K2CsVSe4 [I-42m] / ML-r2SCAN+rVV10 / electron eff. mass (ab plane): 1.6 m0
Na25LiCo3C2N19 [P4/mmm] / ML-DFT-r2SCAN / electron eff. mass (ab plane): 4 m0
Ca4Np6Al5AsO29 [P-4] / ML-DFT-r2SCAN / electron eff. mass (ab plane): 18 m0
PtHfO4 [I41md] / ML-DFT-r2SCAN / electron eff. mass (ab plane): 1.0 m0
Ca6N3HF2 [P-3m1] / ML-DFT-r2SCAN / electron eff. mass (ab plane): 0.8 m0
disodium hexafluorotitanate [P-62m] / ML-DFT-r2SCAN / electron eff. mass (ab plane): 29 m0
KInW2Se8 [P-3m1] / ML-DFT-r2SCAN / electron eff. mass (ab plane): 1.0 m0
RbMnPuO6 [P312] / ML-DFT-r2SCAN / electron eff. mass (ab plane): 6 m0
CsCrSnBr6 [P312] / ML-r2SCAN+U+rVV10 / electron eff. mass (ab plane): 14 m0
Li2CdSiSe4 [I-42m] / ML-r2SCAN+rVV10 / electron eff. mass (ab plane): 0.24 m0
FrNaAl2Cl8 [R-3] / ML-r2SCAN+rVV10 / electron eff. mass (ab plane): 0.4 m0
BaLi2F8 [I422] / ML-DFT-r2SCAN / electron eff. mass (ab plane): 16 m0